# Surrogate-model predictions for possibly hypothetical materials

ML-r2SCAN+rVV10 with HSE06 band edges predicts that rhombohedral KLaS₂ (0001) on a rhombohedral RbDyO₂ (0001) substrate, lattice match 2 (remark: 4f levels left out) has a ΔE_v (KLaS₂ relative to RbDyO₂) of 0.3 eV.
ML-r2SCAN+rVV10 with HSE06 band edges predicts that tetragonal SrS₂ (001) on a cubic PbTe (110) substrate has a ΔE_v (SrS₂ relative to PbTe) of -0.5 eV.
ML-r2SCAN+rVV10 with HSE06 band edges gives R-3m BaNiF6(11-20) on F-43m BeS(111)B, fit 2 a ΔE_v (BaNiF₆ relative to BeS) of -2.9 eV.
ML-r2SCAN+rVV10 with HSE06 band edges predicts that cubic SrS (100) on a monoclinic ZnWO₄ (010) substrate has a ΔE_v (SrS relative to ZnWO₄) of 2.3 eV.
ML-r2SCAN+rVV10 with HSE06 band edges predicts that antiperovskite Na₃OCl (100) on a cubic Si (111) substrate has a ΔE_v (Na₃OCl relative to Si) of -2.5 eV.
ML-r2SCAN+rVV10 with HSE06 band edges predicts that cubic CaO (100) on a rhombohedral CuInO₂ (01-12) substrate has a ΔE_v (CaO relative to CuInO₂) of -1.3 eV.
ML-r2SCAN+rVV10 with HSE06 band edges predicts that Fd-3m Gd2Sn2O7(110) on Pbam Bi2Al4O9(100) (remark: 4f levels left out) has a ΔE_v (Gd₂Sn₂O₇ relative to Bi₂Al₄O₉) of -0.8 eV.
ML-r2SCAN+rVV10 with HSE06 band edges predicts that M'-GdTaO₄ (001) on a tetragonal CuGaSe₂ (110) substrate (remark: 4f levels left out) has a ΔE_v (GdTaO₄ relative to CuGaSe₂) of -3.4 eV.
ML-r2SCAN+rVV10 with HSE06 band edges gives P63/mmc InGaO3(0001) on Ia-3d Y3Al5O12(110) a ΔE_v (InGaO₃ relative to Y₃Al₅O₁₂) of -0.5 eV.
ML-r2SCAN+rVV10 with HSE06 band edges gives orthorhombic Ba₂ZnAs₂ (110) on a tetragonal ZnSnAs₂ (110) substrate a ΔE_v (Ba₂ZnAs₂ relative to ZnSnAs₂) of 0.3 eV.
ML-r2SCAN+rVV10 with HSE06 band edges predicts that cubic Mg₂Ge (110) on a cubic SrTiO₃ (110) substrate has a ΔE_v (Mg₂Ge relative to SrTiO₃) of 3.3 eV.
ML-r2SCAN+rVV10 with HSE06 band edges predicts that orthorhombic RuGa₂ (010) on a cubic CaS (100) substrate has a ΔE_v (RuGa₂ relative to CaS) of 2.5 eV.